{"formula": "weberite-type Y3TaO7", "sg": "C222_1", "case": "N_{O} center, at the allowed chemical potentials that minimize its formation energy", "xc": "ML-r2SCAN with HSE06 band edges", "remark": "further charges may be stable", "formation energy for E_F in the middle of the band gap [eV]": 1.06}
{"formula": "Mg2BiF", "sg": "P2_1/c", "case": "Bi_{F} center, at the allowed chemical potentials that minimize its formation energy", "xc": "ML-r2SCAN+rVV10 with HSE06 band edges", "remark": "further charges may be stable", "formation energy for E_F in the middle of the band gap [eV]": 2.31}
{"formula": "delta-SrSiO3", "case": "N_{O} center, at the allowed chemical potentials that minimize its formation energy", "xc": "ML-r2SCAN with HSE06 band edges", "remark": "further charges may be stable", "formation energy for E_F in the middle of the band gap [eV]": 1.51}
{"formula": "MoS2", "sg": "P6_3/mmc", "case": "Ni_{Mo} center", "xc": "an ML model of the study of a defect (r2SCAN+rVV10, against HSE06's band edges)", "remark": "further charges may be stable", "formation energy of the defect with the Fermi level at mid-gap, under growth conditions that favour it [eV]": 2.95}
{"formula": "BeZn2O3", "sg": "P-3m1", "case": "La_{Zn} center, at the allowed chemical potentials that minimize its formation energy", "xc": "ML-r2SCAN with HSE06 band edges", "remark": "further charges may be stable", "formation energy for E_F in the middle of the band gap [eV]": 1.64}
{"formula": "Cu3POSe3", "sg": "Cm", "case": "C_{i} center", "xc": "an ML model of the study of a defect (r2SCAN, against HSE06's band edges)", "remark": "further charges may be stable", "formation energy of the defect with the Fermi level at mid-gap, under growth conditions that favour it [eV]": 4.10}
{"formula": "Hf3SiO8", "sg": "I-42m", "case": "Al_{Hf} center, at the allowed chemical potentials that minimize its formation energy", "xc": "ML-r2SCAN with HSE06 band edges", "remark": "further charges may be stable", "formation energy for E_F in the middle of the band gap [eV]": -0.11}
{"formula": "Bi2CuCoO6", "sg": "P1", "case": "In_{Cu} center, at the allowed chemical potentials that minimize its formation energy", "xc": "ML-r2SCAN with HSE06 band edges", "remark": "further charges may be stable", "formation energy for E_F in the middle of the band gap [eV]": 0.54}
{"formula": "Bi2Se6O21", "sg": "P-1", "case": "Sc_{Bi} center, at the allowed chemical potentials that minimize its formation energy", "xc": "ML-r2SCAN+rVV10 with HSE06 band edges", "remark": "further charges may be stable", "formation energy for E_F in the middle of the band gap [eV]": 0.78}
{"formula": "LiLu2Mg2AsS4", "sg": "C2/m", "case": "V_{As} center, at the allowed chemical potentials that minimize its formation energy", "xc": "ML-r2SCAN with HSE06 band edges", "remark": "further charges may be stable", "formation energy for E_F in the middle of the band gap [eV]": 0.34}
{"formula": "MgHgTe2", "sg": "P3m1", "case": "Te_{i} center, at the allowed chemical potentials that minimize its formation energy", "xc": "ML-r2SCAN+rVV10 with HSE06 band edges", "remark": "further charges may be stable", "formation energy for E_F in the middle of the band gap [eV]": 1.54}
{"formula": "SiS2", "sg": "Ibam", "case": "Sc on Si's site, in the growth that favours it most", "xc": "ML-r2SCAN+rVV10 with HSE06 band edges", "remark": "further charges may be stable", "formation energy for E_F in the middle of the band gap [eV]": 1.54}
{"formula": "LaHfScSi3O11", "sg": "P1", "case": "N_{i} center", "xc": "an ML model of the study of a defect (r2SCAN, against HSE06's band edges)", "remark": "further charges may be stable", "formation energy of the defect with the Fermi level at mid-gap, under growth conditions that favour it [eV]": 5.09}
{"formula": "BaCa2O3", "sg": "P-3m1", "case": "V_{O} center, at the allowed chemical potentials that minimize its formation energy", "xc": "ML-r2SCAN with HSE06 band edges", "remark": "further charges may be stable", "formation energy for E_F in the middle of the band gap [eV]": -1.03}
{"formula": "Zn2MoWO8", "sg": "P-1", "case": "O_{i} center, at the allowed chemical potentials that minimize its formation energy", "xc": "ML-r2SCAN with HSE06 band edges", "remark": "further charges may be stable", "formation energy for E_F in the middle of the band gap [eV]": 2.89}
{"formula": "TiS3", "sg": "P21/m", "case": "O on S's site, in the growth that favours it most", "xc": "ML-r2SCAN+rVV10 with HSE06 band edges", "remark": "further charges may be stable", "formation energy for E_F in the middle of the band gap [eV]": 1.24}
{"formula": "Ag2HgGeTe2S2", "sg": "C2", "case": "As_{Ge} center, at the allowed chemical potentials that minimize its formation energy", "xc": "ML-r2SCAN+rVV10 with HSE06 band edges", "remark": "further charges may be stable", "formation energy for E_F in the middle of the band gap [eV]": 0.71}
{"formula": "SrScAgSe2S", "sg": "P1", "case": "V_{Sr} center, at the allowed chemical potentials that minimize its formation energy", "xc": "ML-r2SCAN+rVV10 with HSE06 band edges", "remark": "further charges may be stable", "formation energy for E_F in the middle of the band gap [eV]": 0.03}
{"formula": "ErPO4", "sg": "I41/amd", "case": "Cu on Er's site, in the growth that favours it most", "xc": "ML-r2SCAN with HSE06 band edges", "remark": "further charges may be stable", "formation energy for E_F in the middle of the band gap [eV]": 0.00}
{"formula": "Zn2TeSe", "sg": "R3m", "case": "N on Se's site", "xc": "an ML model of the study of a defect (r2SCAN+rVV10, against HSE06's band edges)", "remark": "further charges may be stable", "formation energy of the defect with the Fermi level at mid-gap, under growth conditions that favour it [eV]": 1.55}
{"formula": "Ag2In2Se3O", "sg": "C2", "case": "V_{Ag} center, at the allowed chemical potentials that minimize its formation energy", "xc": "ML-r2SCAN+rVV10 with HSE06 band edges", "remark": "further charges may be stable", "formation energy for E_F in the middle of the band gap [eV]": 0.67}
{"formula": "PtGeSe", "sg": "Pca2_1", "case": "As_{Se} center, at the allowed chemical potentials that minimize its formation energy", "xc": "ML-r2SCAN with HSE06 band edges", "remark": "further charges may be stable", "formation energy for E_F in the middle of the band gap [eV]": 0.49}
{"formula": "Ba3Nb2Se2(PSe4)4", "sg": "P-1", "case": "Se vacancy, in the growth that favours it most", "xc": "ML-r2SCAN with HSE06 band edges", "remark": "further charges may be stable", "formation energy for E_F in the middle of the band gap [eV]": 0.60}
{"formula": "Si9O2N6", "sg": "P2_1", "case": "O_{N} center, at the allowed chemical potentials that minimize its formation energy", "xc": "ML-r2SCAN with HSE06 band edges", "remark": "further charges may be stable", "formation energy for E_F in the middle of the band gap [eV]": 0.85}